| Compound | Symmetry | System | Theory | Close anti-site pair energy [eV] |
|---|---|---|---|---|
| IrNi₂W | #59 | tungsten–iridium anti-site defect pair, charge: 0 | ML-r²SCAN | 0.99 |